Machine-learning estimates, not calculations

Task: estimate the surrogate r²SCAN+rVV10 result for Cmcm YSi(001) on P6/mmm ScB2(10-11).
Answer: interfacial work of separation 2.07 J m-2

Task: estimate the surrogate r²SCAN+rVV10 result for PdGa(111) on top of Sr2NI(0001) (remark: this method failed a lab check: work of separation).
Answer: interfacial work of separation 0.55 J m-2

Q: What does surrogate r²SCAN+rVV10 give for TaAs(001) on top of Ba2ZnBi2(010) (remark: this method failed a lab check: work of separation)?
A: The interfacial work of separation is 1.58 J m-2.

Q: What does surrogate r²SCAN+rVV10 give for Rb2P3(111) on top of cubic ZrO2(111)?
A: The interfacial work of separation is 0.57 J m-2.

Q: What does surrogate r²SCAN+rVV10 give for P42/n Nb3Si(100) on 4H SiC(11-20) (remark: this method failed a lab check: work of separation)?
A: The interfacial work of separation is 3.32 J m-2.

Task: estimate the surrogate r²SCAN+rVV10 result for P63/mmc Zn(0001) on P-31m CaSb2O6(10-11) (remark: this method failed a lab check: work of separation).
Answer: interfacial work of separation 1.12 J m-2

Task: estimate the surrogate r²SCAN+rVV10 result for Pm-3m YPd3(110) on F-43m LiZnP(110) (remark: this method failed a lab check: work of separation).
Answer: interfacial work of separation 2.46 J m-2

Q: What does surrogate r²SCAN+rVV10 give for TaRuSb(100) on top of Ba2PdF6(100)?
A: The interfacial work of separation is 1.72 J m-2.

Task: estimate the surrogate r²SCAN+rVV10 result for the Fe(110)/VSi-terminated V3Si(001) interface (remark: this method has passed no lab check, and failed one on pairs that react).
Answer: interfacial work of separation 4.7 J m-2

Q: What does surrogate r²SCAN+rVV10 give for Pd(110) on top of CaCl2(100) (remark: this method failed a lab check: work of separation)?
A: The interfacial work of separation is 0.68 J m-2.

Task: estimate the surrogate r²SCAN+rVV10 result for Ir(110) on top of TiAl3(001).
Answer: interfacial work of separation 5.68 J m-2

Task: estimate the surrogate r²SCAN+rVV10 result for Sr3Ti2O7(001) on top of WS2(0001).
Answer: interfacial work of separation 0.43 J m-2

Task: estimate the surrogate r²SCAN+rVV10 result for Si(110) on top of Gd2Sn2O7(110).
Answer: interfacial work of separation 1.62 J m-2

Task: estimate the surrogate r²SCAN+rVV10 result for the RuAl(110)/GaPO4(01−12) interface (remark: this method failed a lab check: a work of adhesion's change between two substrates).
Answer: interfacial work of separation 1.4 J m-2

Q: What does surrogate r²SCAN+rVV10 give for Nb(100) on top of Ni(100)?
A: The interfacial work of separation is 4.39 J m-2.

Q: What does surrogate r²SCAN+rVV10 give for HfB2(10-11) on top of Na2S(111) (remark: this method failed a lab check: work of separation)?
A: The interfacial work of separation is 0.6 J m-2.